ML estimates (not first-principles results)

Ge21 In2 Sn6 Sr1 [Cccm, orthorhombic] by ML-r2SCAN => predicted band-gap energy 0.00 eV
(111̄)-oriented lanthanum orthoniobate surface [C2/c, monoclinic], from the bulk band edges by ML-r2SCAN+U => valence band maximum below the vacuum level 5.53 eV
Zr2Al4Zn2NiO13 [Pc], (102) surface by ML-PBEsol => valence band maximum below the vacuum level 5.44 eV
monolayer MoS₂/amorphous Ta₀.₇Y₀.₃O₂.₂ interface by ML-r2SCAN with hybrid band edges (remark: a learned potential made the glass; this method failed a lab check) => CBO (Ta₀.₇Y₀.₃O₂.₂ relative to MoS₂) 1.67 eV
B1 O1 Sc1 [P3̄m1, trigonal] by ML-r2SCAN => formation enthalpy -2.22 eV per atom
amorphous Si81Cu19 oxynitride with 22% N by ML-r2SCAN+rVV10 (remark: a learned potential made the glass) => formation energy relative to the pure elements -2.28 eV per atom
Al1 Be1 Co4 Mn1 Si1 [Cmcm, orthorhombic] by ML-r2SCAN => compression modulus 210 GPa
bilayer VFeTe3 by ML-r2SCAN+rVV10 (remark: this method failed a lab check) => separation energy per unit area 0.332 J m-2
GaAs0.8125Sb0.1875/In0.5625Al0.4375As0.4375P0.5625 on In0.125Ga0.875As(001) by ML-HSE06 with spin–orbit coupling (remark: this method failed a lab check) => valence band offset (GaAs₀.₈₁₂₅Sb₀.₁₈₇₅ relative to In₀.₅₆₂₅Al₀.₄₃₇₅As₀.₄₃₇₅P₀.₅₆₂₅) 0.65 eV
InAs₀.₈₁₂₅Sb₀.₁₈₇₅–InSb heterointerface, coherently strained to (110)-oriented GaSb by ML-HSE06 with spin–orbit coupling (remark: this method failed a lab check) => conduction band offset (InSb relative to InAs₀.₈₁₂₅Sb₀.₁₈₇₅) 0.75 eV
Sr2V2O7 [P-1] by ML-r2SCAN => compression modulus 65 GPa
P2₁/m MoTe₂(001)/P3₂21 SiO₂(011̄1) junction by ML-r2SCAN+rVV10 (remark: this method failed a lab check) => work of separation per unit area 0.29 J m-2
Nb1 Si1 Te6 [C2/m, monoclinic], neutral Te vacancy defect (Vac_Te), tellurium chemical potential at its upper limit by ML-r2SCAN+rVV10 => E_form 0.85 eV
TaV₂/β-Ga₂O₃(100) contact by ML-r2SCAN with HSE06 band edges (remark: this method failed a lab check) => Schottky barrier Φn 0.24 eV
amorphous Se-Ge-As-Si (29 at.% Ge, 23 at.% As and 5 at.% Si, balance Se) by an ML model of a learned potential => density ρ 4.37 g/cc
K2 Nb6 P3 S6 [P6̄2m, hexagonal] by ML-r2SCAN => room-temperature resistivity 91 uOhm cm
manganese in palladium at 400 K by ML-r2SCAN => grain boundary segregation free energy -0.02 eV
amorphous SiYScON (16.9 at.% Si, 13.4 at.% Y, 9.1 at.% Sc, 46.7 at.% O and 13.9 at.% N) by ML-HSE06 (remark: a learned potential made the glass) => predicted electronic band gap taking tail states into account 4.41 eV
Fd-3m PrPt2(110) on P21/c MoO2(100) by ML-r2SCAN+rVV10 (remark: this method failed a lab check) => work of separation per unit area 2.17 J m-2
PZT 20/80 [P4, tetragonal] by ML-HSE06 => predicted band-gap energy 3.25 eV
C₂H₈Cl₂MnN₄O₂ [Iba2, orthorhombic] by ML-r2SCAN+rVV10 => hole effective mass mh* 13.0 m_e
(101)-oriented Gd4 I1 O4 Sb1 surface [C2/m, monoclinic] by ML-r2SCAN+D4 => surface energy per unit area 0.75 J m-2
P63/mmc K3As(10-10) on Fm-3m PbTe(100), fit 2 by ML-r2SCAN+rVV10 (remark: this method failed a lab check) => work of separation per unit area 0.46 J m-2
In₀.₅Ga₀.₅As–In₀.₂₅Al₀.₀₆₂₅Ga₀.₆₈₇₅As₀.₇₅Sb₀.₂₅ heterointerface, coherently strained to (001)-oriented InP by ML-HSE06 with spin–orbit coupling (remark: this method failed a lab check) => conduction band offset (In₀.₂₅Al₀.₀₆₂₅Ga₀.₆₈₇₅As₀.₇₅Sb₀.₂₅ relative to In₀.₅Ga₀.₅As) 0.21 eV
β-Al₀.₇₅Ga₁.₂₅O₃–β-Al₀.₅In₀.₅GaO₃ heterointerface, coherently strained to (001)-oriented β-Al₀.₅In₀.₂₅Ga₁.₂₅O₃ by an ML model of a dielectric-dependent hybrid with spin–orbit coupling (remark: this method failed a lab check) => conduction band offset (β-Al₀.₅In₀.₅GaO₃ relative to β-Al₀.₇₅Ga₁.₂₅O₃) -0.61 eV
NaTa₀.₅Sb₀.₅O₃–SrZr₀.₂₅Ti₀.₇₅O₃ heterointerface, coherently strained to (001)-oriented SrTiO₃ by an ML model of a dielectric-dependent hybrid with spin–orbit coupling (remark: this method failed a lab check) => valence band offset (NaTa₀.₅Sb₀.₅O₃ relative to SrZr₀.₂₅Ti₀.₇₅O₃) -0.68 eV
(0001)-oriented Hf1 Pt1 Se6 Te1 surface [P3m1, trigonal], from the bulk band edges by ML-HSE06 => valence band maximum below the vacuum level 5.57 eV
Bi1 Pb1 Rb1 [Pnma, orthorhombic] by ML-r2SCAN, without spin-orbit coupling, averaged at 300 K, over all directions => mean hole effective mass mh* 0.52 m_e
La2 Ni3 Si5 [Ibam, orthorhombic] by ML-r2SCAN => room-temperature resistivity 31.5 uOhm cm
(101̄4)-oriented Al16 Lu9 Pt8 Tm3 surface [R3m, rhombohedral] by ML-RPBE => energy of oxygen adsorption with the revised Perdew–Burke–Ernzerhof (RPBE) functional -2.73 eV
As2 B1 Fe3 Mn1 [P4₂/m, tetragonal] by ML-r2SCAN => free-carrier plasma frequency 1.88 eV
OsCd3In8Sn4P16 [I-4m2] by ML-HSE06 => predicted band-gap energy 0.50 eV